interface of MgxZn1−xO (x = 0.25) with AlxGa1−xN (x = 0.5625), (10−10) orientation, at the in-plane lattice constant of GaN | ML-HSE06 + SOC (remark: this method failed a lab check) | barrier height for electrons going from Mg0.25Zn0.75O to Al0.5625Ga0.4375N 0.6 eV
amorphous Si20As14Ga6S50Se10 | an ML model of a learned potential | volumetric mass density 2.5 g/cm³